# Learned estimates of DFT results (not simulated directly)

1. Ti3IrN [Cmcm]: ML-HSE06 formation energy per atom -1.29 eV/atom
2. GaTi2SbO8 [P2/c], temperature: 300: ML-r2SCAN isotopically pure average lattice thermal conductivity at 300 K (r2SCAN, BTE) 7.8 W m-1 K-1
3. Sb2S3 [Cc]: ML-HSE06 estimated band gap 2.17 eV
4. WSi2(110)/1L MoSSe (Se side down) contact: ML-r2SCAN+rVV10 with HSE06 band edges (remark: this method failed a lab check) ΦBn 0.70 eV